At the ML-DD-RSH-CAM level, the point defect N_Sb in monoclinic KAl2SbO6 (C2/m, monoclinic) (remark: further charges may be stable) shows a (+/0) CTL above the VBM of 2.8 eV.
According to ML-r2SCAN with HSE06 band edges, Cr on Zn's site in Sr2ZnO3 (Pnma) (remark: further charges may be stable) has a (+/0) CTL above the VBM of 3.5 eV.
At the ML-HSE06 level, the point defect Se_i in triclinic BaYMnSe4 (P-1, triclinic) (remark: further charges may be stable) shows a (+/0) CTL above the VBM of 0.4 eV.
At the ML-HSE06 level, Cr on La's site in LaCuS2 (P21/c) (remark: further charges may be stable) shows a (+/0) CTL above the VBM of 0.0 eV.
At the ML-r2SCAN+rVV10 with HSE06 band edges level, the point defect Sn_Si in monoclinic As2HgSiTe3S (Cm, monoclinic) (remark: further charges may be stable) shows a (+/0) CTL above the VBM of 0.0 eV.
At the ML-r2SCAN+rVV10 with HSE06 band edges level, F on S's site in GeS2 (P42/nmc) (remark: further charges may be stable) shows a (+/0) CTL above the VBM of 1.0 eV.
At the ML-HSE06 level, the point defect Li_Sr in rhombohedral Sr3WO6 (tristrontium tungstate) (R-3, rhombohedral) (remark: further charges may be stable) shows a (+/0) CTL above the VBM of 1.0 eV.
According to ML-r2SCAN with HSE06 band edges, the point defect Tm_Mg in monoclinic MgGeAsP (Cc, monoclinic) (remark: further charges may be stable; 4f levels left out) has a (+/0) CTL above the VBM of 1.8 eV.
According to ML-HSE06, the point defect Sn_In in rhombohedral LiBiIn4S8 (R3m, rhombohedral) (remark: further charges may be stable) has a (+/0) CTL above the VBM of 1.1 eV.
According to ML-r2SCAN with HSE06 band edges, the point defect Hg_i in tetragonal HgBe3O4 (I-42m, tetragonal) (remark: further charges may be stable) has a (+/0) CTL above the VBM of 2.8 eV.
At the ML-HSE06 level, the point defect v_La in orthorhombic RbLaCdS3 (Cmcm, orthorhombic) (remark: further charges may be stable) shows a (+/0) CTL above the VBM of 1.3 eV.
At the ML-r2SCAN with HSE06 band edges level, the point defect Si_Al in monoclinic Ag3Al2GaSe6 (C2, monoclinic) (remark: further charges may be stable) shows a (+/0) CTL above the VBM of 1.9 eV.
According to ML-HSE06, the point defect v_Sb in tetragonal CaMgSbF (P4/nmm, tetragonal) (remark: further charges may be stable) has a (+/0) CTL above the VBM of 1.5 eV.
According to ML-HSE06, N on Si's site in MoSi2 (P6222) (remark: further charges may be stable) has a (+/0) CTL above the VBM of 0.1 eV.
According to ML-HSE06, the point defect O_i in cubic Sn9Ge3SeO25 (Fm-3m, cubic) (remark: further charges may be stable) has a (+/0) CTL above the VBM of 0.6 eV.
According to ML-r2SCAN with HSE06 band edges, the point defect In_Cd in rhombohedral CdGaPS (R3m, rhombohedral) (remark: further charges may be stable) has a (+/0) CTL above the VBM of 2.1 eV.
At the ML-HSE06 level, O vacancy in Li4FeSi2O7 (Cc) (remark: further charges may be stable) shows a (+/0) CTL above the VBM of 1.5 eV.
At the ML-r2SCAN+rVV10 with HSE06 band edges level, the point defect Fe_i in orthorhombic FeTe (ferrous telluride) (Pbam, orthorhombic) (remark: further charges may be stable) shows a (+/0) CTL above the VBM of 0.9 eV.
At the ML-r2SCAN with HSE06 band edges level, the point defect Br_Te in orthorhombic CaZnTe2 (Pna21, orthorhombic) (remark: further charges may be stable) shows a (+/0) CTL above the VBM of 2.3 eV.
According to ML-HSE06, the point defect Br_Se in orthorhombic CuBSe2 (Pna21, orthorhombic) (remark: further charges may be stable) has a (+/0) CTL above the VBM of 1.3 eV.
According to ML-DD-RSH-CAM, the point defect H_i in hexagonal ZnMoN2 (P63/mmc, hexagonal) (remark: further charges may be stable) has a (+/0) CTL above the VBM of 0.9 eV.
At the ML-DD-RSH-CAM level, the point defect In_Ca in monoclinic Ca3In2P4 (C2/c, monoclinic) (remark: further charges may be stable) shows a (+/0) CTL above the VBM of 0.8 eV.
According to ML-DD-RSH-CAM, Dy on Mg's site in CuMg2InSe4 (I-42m) (remark: further charges may be stable; 4f levels left out) has a (+/0) CTL above the VBM of 2.7 eV.
At the ML-HSE06 level, the point defect Sb_Li in monoclinic NaLiSb2S4 (C2, monoclinic) (remark: further charges may be stable) shows a (+/0) CTL above the VBM of 1.3 eV.
According to ML-r2SCAN with HSE06 band edges, the point defect O_Sn in monoclinic Ba2Mg2SiSn5As8 (Pc, monoclinic) (remark: further charges may be stable) has a (+/0) CTL above the VBM of 0.2 eV.
According to ML-r2SCAN with HSE06 band edges, the point defect In_i in orthorhombic In2WO6 (P212121, orthorhombic) (remark: further charges may be stable) has a (+/0) CTL above the VBM of 3.8 eV.
At the ML-DD-RSH-CAM level, the point defect As_K in orthorhombic K2GeAs2 (Ibam, orthorhombic) (remark: further charges may be stable) shows a (+/0) CTL above the VBM of 0.8 eV.
At the ML-HSE06 level, the point defect Sn_Ge in orthorhombic Cu2CdGeS4 (copper cadmium germanium sulfide) (Pmn21, orthorhombic) (remark: further charges may be stable) shows a (+/0) CTL above the VBM of 0.0 eV.
At the ML-DD-RSH-CAM level, the point defect Rh_Se in monoclinic Sc2Se3 (scandium sesquiselenide) (C2/m, monoclinic) (remark: further charges may be stable) shows a (+/0) CTL above the VBM of 0.9 eV.
According to ML-DD-RSH-CAM, the point defect v_P in trigonal Cs2Hf2Cd2CuP5 (P-3, trigonal) (remark: further charges may be stable) has a (+/0) CTL above the VBM of 0.9 eV.
According to ML-DD-RSH-CAM, Al on Zn's site in La2AgZn2P3 (P63/mmc) (remark: further charges may be stable) has a (+/0) CTL above the VBM of 0.4 eV.
According to ML-r2SCAN+rVV10 with HSE06 band edges, the point defect Cd_Ag in monoclinic Ag2HgSnTe3S (Cm, monoclinic) (remark: further charges may be stable) has a (+/0) CTL above the VBM of 0.5 eV.